Approximate values: calculated results with some random noise added.

The predicted VBM of KNbO3 relative to RbHoO2 for the KNbO3(100)/RbHoO2(0001) heterojunction (remark: 4f levels left out), using approximate r2SCAN+rVV10 with HSE06 band edges, is about -2.58 eV.
Turning to a substitutional Hf impurity at the La site adjacent to a substitutional Sr impurity at the La site in hexagonal lanthanum oxide (P-3m1) (remark: a level of Hf_La(0) may be missing), the approximate HSE06 hybrid DFT association energy (neutral pair from neutral constituents, > 0 is attractive) amounts to about 4.5 eV.
For a substitutional Si impurity at the Ga site adjacent to the H interstitial in zinc-blende gallium arsenide, the approximate HSE06 hybrid DFT association energy (Si_Ga (q = +1) + H_i (q = -1) ⇌ (Si_Ga-H_i) (q = 0), > 0 is attractive) is 0.99 eV.
For the unrelaxed interfacial cleavage energy for monolayer WSi2N4 on Ta2Se, the approximate r2SCAN+rVV10 value is 0.5 J m⁻².
We report the approximate r2SCAN+rVV10 with HSE06 band edges CBM of Cs2Se3 relative to Sb2TeSe2 for the Cs2Se3(110)/Sb2TeSe2(0001) heterojunction as 1.5 eV.
Turning to a substitutional F impurity at the O site adjacent to a substitutional Y impurity at the Zr site in zircon-type ZrSiO4 (remark: the host may rearrange around F_O–Y_Zr(-2)), the approximate HSE06 hybrid DFT metastable (-/2-) level relative to the valence band maximum amounts to 6.0 eV.
We consider the InSb(111)A/Sr3V2O8(0001) heterojunction, for which the approximate r2SCAN+rVV10 with HSE06 band edges VBM of InSb relative to Sr3V2O8 is 3.43 eV.
We consider substitutional Te on the As site at the Al0.25Ga0.75As/GaAs(001) interface (impurity sheet density 1.56×10¹⁴ cm⁻²), for which the approximate r2SCAN meta-GGA energy of segregation to the interface from within Al0.25Ga0.75As is about 0.0 eV.
If you need the (+/0) level relative to the valence band maximum for a substitutional Mg impurity at the Si site adjacent to the H interstitial in quartz (silica) (P3221) (remark: the host may rearrange around Mg_Si–H_i(+1)), approximate PBE0 gives about 1.6 eV.
